# Values estimated by a neural network (not simulated directly)

formula, method, remark, hole barrier from the first layer into the second [eV]
"In0.4375Al0.5625As0.9375P0.0625/InGaP (In content 37.5%) heterojunction, (110) orientation, at the in-plane lattice constant of GaAs", ML-HSE06+SOC, this method failed a lab check, 0.33
"In0.375Al0.5625Ga0.0625P/Al0.5625Ga0.4375As0.375P0.625 heterojunction, (001) orientation, at the in-plane lattice constant of AlAs0.5625Sb0.4375", ML-HSE06+SOC, this method failed a lab check, -0.27
"ZnSe/In0.4375Al0.5625As0.5P0.5 heterojunction, (001) orientation, at the in-plane lattice constant of GaAs", ML-HSE06+SOC, this method failed a lab check, -0.49
"In0.375Ga0.625P0.375Sb0.625/AlAsSb (Sb content 75%) heterojunction, (001) orientation, at the in-plane lattice constant of In0.875Al0.125As", ML-HSE06+SOC, this method failed a lab check, 0.32
"InGaAs (In content 37.5%)/GaPSb (Sb content 31.25%) heterojunction, (001) orientation, at the in-plane lattice constant of GaAs", ML-HSE06+SOC, this method failed a lab check, -0.01
In0.5Ga0.5Sb/In0.75Al0.25As0.6875Sb0.3125 on GaSb(001), ML-HSE06+SOC, this method failed a lab check, 0.58
"AlSb/AlPSb (Sb content 62.5%) heterojunction, (110) orientation, at the in-plane lattice constant of In0.5Ga0.5As", ML-HSE06+SOC, this method failed a lab check, 0.48
"Al0.25Ga0.75As0.8125P0.1875/AlGaP (Al content 62.5%) heterojunction, (001) orientation, at the in-plane lattice constant of InP", ML-HSE06+SOC, this method failed a lab check, 0.40
"Ge/SiGe (Ge content 87.5%) heterojunction, (110) orientation, at the in-plane lattice constant of GaAs", ML-HSE06+SOC, this method failed a lab check, 0.08
"In0.4375Ga0.5625As0.4375Sb0.5625/In0.625Al0.1875Ga0.1875As0.75Sb0.25 heterojunction, (001) orientation, at the in-plane lattice constant of In0.75Al0.25As", ML-HSE06+SOC, this method failed a lab check, 0.33
In0.875Ga0.125As0.1875P0.8125/In0.875Al0.0625Ga0.0625P on In0.375Al0.625As(001), ML-HSE06+SOC, this method failed a lab check, 0.16
"ZnSe/GaP heterojunction, (001) orientation, at the in-plane lattice constant of CdS", ML-HSE06+SOC, this method failed a lab check, -0.59
"InGaP (In content 25%)/GaAs heterojunction, (110) orientation, at the in-plane lattice constant of InAs0.875P0.125", ML-HSE06+SOC, this method failed a lab check, -0.27
Zn0.5625Cd0.4375Se/Hg0.5625Zn0.4375S0.1875Se0.625Te0.1875 on InP(001), ML-HSE06+SOC, this method failed a lab check, -0.47
"GaAs/InAsP (P content 25%) heterojunction, (001) orientation, at the in-plane lattice constant of GaAs", ML-HSE06+SOC, this method failed a lab check, -0.22
"Al0.75Ga0.25As0.6875Sb0.3125/ZnTe heterojunction, (001) orientation, at the in-plane lattice constant of InP", ML-HSE06+SOC, this method failed a lab check, -0.03
"InAs0.625P0.1875Sb0.1875/In0.25Al0.5625Ga0.1875As0.5625Sb0.4375 heterojunction, (001) orientation, at the in-plane lattice constant of In0.25Al0.75As", ML-HSE06+SOC, this method failed a lab check, 0.13
Zn0.8125Mg0.1875Se/Cd0.625Mg0.375Se on AlSb(001), ML-HSE06+SOC, this method failed a lab check, 0.36
"AlAsP (P content 12.5%)/AlAs heterojunction, (001) orientation, at the in-plane lattice constant of Al0.1875Ga0.8125As", ML-HSE06+SOC, this method failed a lab check, -0.05
"InP/In0.5Al0.5P0.5Sb0.5 heterojunction, (001) orientation, at the in-plane lattice constant of InP", ML-HSE06+SOC, this method failed a lab check, -0.59
"In0.125Al0.25Ga0.625N/GaAlN (Ga content 25%) heterojunction, (0001) orientation, at the in-plane lattice constant of GaN", ML-HSE06+SOC, this method failed a lab check, 0.41
"Zn0.1875Cd0.5625Mg0.25S0.9375Te0.0625/CdS heterojunction, (110) orientation, at the in-plane lattice constant of GaAs", ML-HSE06+SOC, this method failed a lab check, 0.11
"AlGaN (Al content 68.75%)/In0.125Al0.125Ga0.75N heterojunction, (10−10) orientation, at the in-plane lattice constant of GaN", ML-HSE06+SOC, this method failed a lab check, -0.43
"SiGe (Ge content 37.5%)/AlGaSb (Al content 18.75%) heterojunction, (001) orientation, at the in-plane lattice constant of GaAs", ML-HSE06+SOC, this method failed a lab check, -0.84